Calculated results with some random noise added

## monoclinic zirconia (P2_1/c, no. 14), vacancy-mediated strontium diffusion on the zirconium sublattice, 6- charge state
approximate DFT (r2SCAN) results
remark: The guest and the vacancy have formal charges of one sign, so they may repel, and be kept together only by the definition
migration energy along [0 1 0]: 2.41 eV